Surrogate-model predictions

cubic gallium phosphide (GaP) in F-43m, migration of the N_P–v_P pair, zinc-blende, q = -3; ML-predicted r²SCAN; migration barrier 2.83 eV
tetragonal ordered In0.5Ga0.5As in P-4m2, Hf diffusing interstitially, ordered zinc-blende, q = +2; surrogate r²SCAN; migration barrier 1.16 eV
Ru in P63/mmc, B migration by the vacancy mechanism, hcp, on Ru's site, paired with a vacancy of Ru; ML-predicted r²SCAN; migration barrier 1.69 eV
diamond cubic Si in Fd-3m, substitutional vanadium next to a Cu interstitial defect; ML-predicted HSE06; binding energy (positive if they attract) (vanadium_Si(+1) + Cu_i(+1) → vanadium_Si–Cu_i(+2)) 0.03 eV